# Surrogate-model predictions for possibly hypothetical materials

- a-Al0.7Si0.3ON0.43 in contact with 4H-SiC: ML-r2SCAN with hybrid band edges (remark: a learned potential made the glass; this method failed a lab check) conduction-band offset ΔE_c (Al0.7Si0.3O1N0.43 relative to 4H-SiC) 1.16 eV